Formula  Symmetry  Theory  Vibrational free energy (600 K) [meV/atom]
monoclinic Al2Ge2O7  P2/m, No. 10  ML-r²SCAN  0